Estimated by a model fitted to DFT

| Crystal | Symmetry | Case | Theory | Result |
|---|---|---|---|---|
| C-type Sc$_{2}$O$_{3}$ | - | complex of the chromium interstitial and the vanadium interstitial | ML-HSE | E$_{bind}$ ((Cr$_{\mathrm{i}}$-vanadium$_{\mathrm{i}}$)$^{••}$ formed from Cr$_{\mathrm{i}}^{•}$ + vanadium$_{\mathrm{i}}^{•}$, positive if bound) 0.41 eV |
| α-Al2O3 | - | Y on Al's site next to Zr on Al's site | surrogate HSE06 | pair binding energy (Y_Al(0) + Zr_Al(-1) → Y_Al–Zr_Al(-1)) 0.75 eV |
| hexagonal GaN | - | complex of Se substituting for N and an extra, interstitial Na atom | ML-predicted HSE06 | defect-pair binding energy for Se_N(+1) + Na_i(+1) → Se_N–Na_i(+2) -0.35 eV |
| silicon | - | Ge at a site normally held by Si directly beside Ti substituting for Si | ML-HSE06 | binding energy, neutral complex from neutral partners 0.08 eV |
| beta-Si3N4 | P63/m | P at a site normally held by N next to one Re atom in place of a host Si atom | surrogate HSE06 | fixed-charge binding energy for P_N(0) + Re_Si(-2) → P_N–Re_Si(-2) 1.08 eV |
| HfZrO4 | Pc | Sr on the Hf sublattice in the first coordination shell of interstitial K, an ordered alloy | ML-HSE06 | neutral complex dissociation energy 4.41 eV |
| 4H-SiC | - | Zn on the C sublattice next to the Ti-on-Si substitution | surrogate HSE06 | reaction energy gain for Ti_Si(0) + Zn_C(+2) → Ti_Si–Zn_C(+2) 0.84 eV |
| hexagonal La2O3 | P-3m1 | Y_La substitution beside W replacing a La atom | estimated HSE06 | binding energy for all-neutral constituents 0.13 eV |